compound; symmetry; system; method; remark; result
I-4 ZnIn2Te4(100) on P41212 MgAs4(101); -; -; ML-r2SCAN+rVV10 with HSE06 band edges; -; conduction band offset Ec(ZnIn2Te4) − Ec(MgAs4) -0.09 eV
Ti12Co10Rh5W3; P4/mmm; -; ML-r2SCAN; -; solar-weighted absorptance of an optically thick sample 43.6 %
ScMo3As4; Amm2; -; ML-r2SCAN; -; lowest plasmon energy 20.9 eV
Co2AlSi; Pm-3m; -; ML-r2SCAN; -; mean-field ordering temperature 487 K
CeZrS4; P4/mmm; -; ML-r2SCAN; -; estimated Eg^dir 0.68 eV
Pd3Cu; P4/mmm; -; ML-r2SCAN; -; ρλ along the most favorable axis 6.41 ×10⁻¹⁶ Ω m²
Ca2SbMoO6; C2/m; -; ML-r2SCAN+U; -; largest spin magnetic moment in an atom-centered sphere 1.73 μB
NiAgAuSe3; Pm; -; ML-r2SCAN+rVV10; -; saturation magnetization 0.006 T
TaVO5; Pnma; (011) slab, from the bulk band edges; ML-HSE06; -; conduction band minimum below the vacuum level 6.57 eV
La2Co3RuAl4; P-4m2; -; ML-r2SCAN; -; Debye-averaged speed of sound 2.88 km s⁻¹
GaCu3SiTe2S3; I-42d; Cu vacancy; ML-HSE06; further charges may be stable; Ec − ε(−1/0) 1.50 eV
BaBSb2; Cmcm; -; ML-r2SCAN; -; absorptive part of the interband relative permittivity at 3 eV 10.1
BaNi2Zn3; P6/mmm; -; ML-r2SCAN; -; reflectance trough wavelength 565 nm
ordered AcIn0.5Al0.5O3; R-3; neutral oxygen-site vacancy (V(O)), O-rich; ML-r2SCAN; -; formation energy without structural relaxation 5.9 eV
Mn2Sn; P63/mmc; -; ML-r2SCAN; -; localised surface plasmon Q factor (−ε1/ε2) for 633 nm light 0.11
Pr6ScFe4B16; I-43m; -; ML-r2SCAN; -; absorptive part ε2 of the complex permittivity for 633 nm light 19.1
Ac12V6TePt3S2; C2/m; -; ML-r2SCAN; -; ρλ along the most favorable axis 42.3 ×10⁻¹⁶ Ω m²
Ta4Pt2DyN; P-3m1; -; ML-r2SCAN; -; absorptive part of the interband relative permittivity at 2 eV 22.6
NaCa3RuO6; R-3c; for T = 300 K; ML-r2SCAN+U; -; volumetric heat capacity at constant volume 2.67 MJ/(m³ K)
Zr4BS3; Cmmm; -; ML-r2SCAN; -; width of the largest phonon bandgap 110 cm-1
NaHfIrSi; F-43m; -; ML-r2SCAN; -; ΔEf with SOC -0.59 eV/atom
NiMn2MoO6; R3; -; ML-r2SCAN+U+rVV10; -; saturation magnetization 0.169 T
BaCaSi; Pnma; -; ML-r2SCAN; -; E_coh 3.45 eV/atom
Sr10Nb5PO21; I41md; -; ML-r2SCAN; -; ΔEf with SOC -3.10 eV/atom
NaCa2Ac2ZrV3O15; C2/c; -; ML-r2SCAN + SOC; -; valence-band spin-splitting constant 0.0000 eV Å
N22H32S4; I212121; -; ML-r2SCAN+rVV10 shifted to the HSE06 gap; -; static index of refraction (electronic only) 1.69
Ca4Si4GeB4; C2/c; for T = 300 K; ML-r2SCAN; -; 4ph percentage of the scattering rate of heat-carrying modes 7.0
Nd7ThRu8O24; Pm; -; ML-r2SCAN; -; product of resistivity and mean free path 106 ×10⁻¹⁶ Ω m²
Sr8V3GaSn16; P4/m; -; ML-r2SCAN; -; universal anisotropy 0.191
Cu2HfTeSe2; C2/m; -; ML-r2SCAN; -; κph,min 0.479 W/(m K)
Sc2AlCoAg2HgF13; C2; -; ML-r2SCAN+U shifted to the HSE06 gap; -; real refractive index (589 nm) 1.61
MnNi(CO3)2; R-3; -; ML-r2SCAN+U; -; m*h,∥c 8.6 m_e